Machine-learning estimates, not calculations

Pt3Si(11-1) [C2/m] on a BaO(100) [Fm-3m] substrate | ML-estimated r2SCAN+rVV10 (remark: this method failed a lab check: work of separation) | interfacial work of separation: 1.08 J/m^2
Nb3S4(11-20) [P6_3/m] on a Ni2In3(01-11) [P-3m1] substrate | ML-estimated r2SCAN+rVV10 | interfacial work of separation: 0.97 J/m^2
film of Fe(110) on Sr-terminated SrHfO3(010) | ML-estimated r2SCAN+rVV10 (remark: this method failed a lab check: a work of adhesion's change between two substrates) | interfacial work of separation: 1.45 J/m^2
Tm(0001) [P6_3/mmc] on a CoSi(100) [P2_13] substrate | ML-estimated r2SCAN+rVV10 | interfacial work of separation: 3.91 J/m^2
film of Pt(001) on Ta-terminated Ta2N(0001) | ML-estimated r2SCAN+rVV10 (remark: this method has passed no lab check, and failed one on pairs that react) | interfacial work of separation: 7.04 J/m^2
WB(001) [I4_1/amd] on a LaBi(100) [Fm-3m] substrate | ML-estimated r2SCAN+rVV10 | interfacial work of separation: 1.73 J/m^2
Hf(0001) [P6_3/mmc] on a Ca3BN3(110) [P4/mmm] substrate | ML-estimated r2SCAN+rVV10 (remark: this method failed a lab check: work of separation) | interfacial work of separation: 2.05 J/m^2
Ce(111) on HfSiO4(100) (zircon structure) | ML-estimated r2SCAN+rVV10 (remark: this method failed a lab check: a work of adhesion's change between two substrates) | interfacial work of separation: 1.54 J/m^2
WSi2(101) [I4/mmm] on a Ta2C(01-11) [P-3m1] substrate | ML-estimated r2SCAN+rVV10 | interfacial work of separation: 3.67 J/m^2
YP(100) [Fm-3m] on a CrB4(101) [Pnnm] substrate | ML-estimated r2SCAN+rVV10 | interfacial work of separation: 1.88 J/m^2
Pm-3n Nb3Sn(110) on Ama2 Sr2SnS4(100) | ML-estimated r2SCAN+rVV10 (remark: this method failed a lab check: work of separation) | interfacial work of separation: 2.58 J/m^2
Ag(111) on LaAlO3(10−10) (rhombohedral perovskite structure) | ML-estimated r2SCAN+rVV10 (remark: this method failed a lab check: a work of adhesion's change between two substrates) | interfacial work of separation: 0.72 J/m^2
Fm-3m Ac(110) on Fd-3m Mg2GeO4(110) | ML-estimated r2SCAN+rVV10 (remark: this method failed a lab check: work of separation) | interfacial work of separation: 2.79 J/m^2
Y2C(0001) [R-3m] on a ZrS3(001) [P2_1/m] substrate | ML-estimated r2SCAN+rVV10 (remark: this method failed a lab check: work of separation) | interfacial work of separation: 2.86 J/m^2
TiRu(110) [Pm-3m] on a V8N(100) [P4_2/mnm] substrate | ML-estimated r2SCAN+rVV10 | interfacial work of separation: 6.01 J/m^2
Fe(110) on ZnTiO3(0001) (ilmenite structure) | ML-estimated r2SCAN+rVV10 (remark: this method failed a lab check: a work of adhesion's change between two substrates) | interfacial work of separation: 1.38 J/m^2
film of Li(110) on V2C(111) | ML-estimated r2SCAN+rVV10 (remark: this method has passed no lab check, and failed one on pairs that react) | interfacial work of separation: 2.16 J/m^2
film of Re(0001) on Ti-terminated Ti2SC(0001) | ML-estimated r2SCAN+rVV10 (remark: this method has passed no lab check, and failed one on pairs that react) | interfacial work of separation: 5.09 J/m^2
CuBS2(103) [I-42d] on a Ba4As2O(101) [I4/mmm] substrate | ML-estimated r2SCAN+rVV10 | interfacial work of separation: 1.19 J/m^2
C2 Ni5Ge3(100) on Pnma PtSi(100) | ML-estimated r2SCAN+rVV10 | interfacial work of separation: 3.53 J/m^2
P63/mmc Zr(0001) on P42/nmc HfO2(101) | ML-estimated r2SCAN+rVV10 (remark: this method failed a lab check: work of separation) | interfacial work of separation: 2.15 J/m^2
P2/c LuTaO4(010) on R-3m TlBiTe2(0001) | ML-estimated r2SCAN+rVV10 | interfacial work of separation: 0.32 J/m^2
PtTe(0001) [R-3m] on a SrTiO3(110) [Pm-3m] substrate | ML-estimated r2SCAN+rVV10 (remark: this method failed a lab check: work of separation) | interfacial work of separation: 0.38 J/m^2
Mg(0001) [P6_3/mmc] on a GaAs(111)A [F-43m] substrate | ML-estimated r2SCAN+rVV10 (remark: this method failed a lab check: work of separation) | interfacial work of separation: 1.09 J/m^2
V8N(100) [P4_2/mnm] on a Mo3Ga(110) [Pm-3n] substrate | ML-estimated r2SCAN+rVV10 | interfacial work of separation: 5.72 J/m^2
Co3O4(111) [Fd-3m] on a K3P(10-10) [P6_3/mmc] substrate | ML-estimated r2SCAN+rVV10 | interfacial work of separation: 1.83 J/m^2
LaCuO3(01-12) [R-3c] on a CdCN2(11-20) [R-3m] substrate | ML-estimated r2SCAN+rVV10 (remark: this method failed a lab check: work of separation) | interfacial work of separation: 1.17 J/m^2
P63/m Nb3Se4(10-10) on Fm-3m Al(110) | ML-estimated r2SCAN+rVV10 | interfacial work of separation: 1.41 J/m^2
Co2FeSi(111) [Fm-3m] on a CaAg(010) [Cmcm] substrate | ML-estimated r2SCAN+rVV10 | interfacial work of separation: 2.53 J/m^2
Ta4AlC3(0001) [P6_3/mmc] on a CsPbF3(110) [Pm-3m] substrate | ML-estimated r2SCAN+rVV10 (remark: this method failed a lab check: work of separation) | interfacial work of separation: 0.93 J/m^2
Mo5Si3(101) [I4/mcm] on a TiSi2(010) [Fddd] substrate | ML-estimated r2SCAN+rVV10 | interfacial work of separation: 3.86 J/m^2
Ag3PS4(100) [Pmn2_1] on a GaS(0001) [P6_3/mmc] substrate | ML-estimated r2SCAN+rVV10 | interfacial work of separation: 0.27 J/m^2